Estimated by a model fitted to DFT

At the ML-predicted r2SCAN+rVV10 level, I4₁/amd Sn (110)/Cmcm ScSi (010) shows a work of separation of 1.61 J/m².

According to ML-predicted r2SCAN+rVV10, P4/mmm MnIr (112)/C2/m In₂Ge₂O₇ (110) (remark: this method failed a lab check: work of separation) has a work of separation of 1.96 J/m².

According to ML-predicted r2SCAN+rVV10, a TiN (001)/rock salt-type NbC (110) stack (remark: this method has passed no lab check, and failed one on pairs that react) has a work of separation of 2.77 J/m².

At the ML-predicted r2SCAN+rVV10 level, a Cd (0001)/rutile-type RuO₂ (100) stack (remark: this method has passed no lab check, and failed one on pairs that react) shows a work of separation of 1.14 J/m².

At the ML-predicted r2SCAN+rVV10 level, I4/mmm NbGa₃ (112)/Pnma IrSi (011) shows a work of separation of 3 J/m².

At the ML-predicted r2SCAN+rVV10 level, Pnma NiSi (001)/I4/m Nb₅Te₄ (100) shows a work of separation of 0.9 J/m².

According to ML-predicted r2SCAN+rVV10, P6₃/mmc LiO (101̄2)/Pm3̄m Na₃OCl (110) has a work of separation of 1 J/m².

According to ML-predicted r2SCAN+rVV10, Im3̄m Fe (110)/Fm3̄m MgO (100) (remark: this method failed a lab check: work of separation) has a work of separation of 0.86 J/m².

According to ML-predicted r2SCAN+rVV10, Pm-3m MgAu(111) on I-42d CuPN2(100) (remark: this method failed a lab check: work of separation) has a work of separation of 3.25 J/m².

According to ML-predicted r2SCAN+rVV10, Pnma SrRuO3(010) on R-3 CaSnO3(10-14) (remark: this method failed a lab check: work of separation) has a work of separation of 1.45 J/m².

At the ML-predicted r2SCAN+rVV10 level, P6₃/m Nb₃Se₄ (101̄0)/R3̄m Ba₂NF (0001) (remark: this method failed a lab check: work of separation) shows a work of separation of 0.76 J/m².

According to ML-predicted r2SCAN+rVV10, C2/m Sr₂Ru₃O₁₀ (100)/Pnma Cr₃C₂ (001) has a work of separation of 3.18 J/m².

According to ML-predicted r2SCAN+rVV10, P-3m1 PtSe2(0001) on Fm-3m Co2MnSn(111) has a work of separation of 1.95 J/m².

At the ML-predicted r2SCAN+rVV10 level, C2/m Hf₂Te (001)/Fm3̄m MgSe (100) (remark: this method failed a lab check: work of separation) shows a work of separation of 0.8 J/m².

At the ML-predicted r2SCAN+rVV10 level, I4₁md NbP (101)/P3̄m1 ZrTe₂ (0001) shows a work of separation of 0.63 J/m².

According to ML-predicted r2SCAN+rVV10, Ce(001) on Zr-ended Zr2SnC(0001) (211 MAX structure) (remark: this method has passed no lab check, and failed one on pairs that react) has a work of separation of 2.62 J/m².

According to ML-predicted r2SCAN+rVV10, Pm3̄m SmRh (111)/Pm3̄n Nb₃Pt (111) has a work of separation of 4.05 J/m².

At the ML-predicted r2SCAN+rVV10 level, Im3̄m Mo (110)/P4₂/mnm IrO₂ (101) shows a work of separation of 4.91 J/m².

At the ML-predicted r2SCAN+rVV10 level, I4/mmm Pt₂Si (100)/Fm3̄m CsF (100) (remark: this method failed a lab check: work of separation) shows a work of separation of 0.42 J/m².

At the ML-predicted r2SCAN+rVV10 level, P3̄1c Ti₆O (0001)/Pm3̄m PrB₆ (111) shows a work of separation of 3.79 J/m².

According to ML-predicted r2SCAN+rVV10, R3̄m GeSb₂Te₄ (0001)/Fm3̄m KI (100) has a work of separation of 0.21 J/m².

At the ML-predicted r2SCAN+rVV10 level, Pm3̄m TmIn₃ (100)/Pnma BaSi₂O₅ (100) (remark: this method failed a lab check: work of separation) shows a work of separation of 0.71 J/m².

According to ML-predicted r2SCAN+rVV10, a Tl (0001)/Y-terminated aluminium diboride-type YB₂ (0001) stack (remark: this method has passed no lab check, and failed one on pairs that react) has a work of separation of 1.6 J/m².

According to ML-predicted r2SCAN+rVV10, Fm3̄m MgSe (100)/R3̄m NaLuS₂ (101̄4) has a work of separation of 1.14 J/m².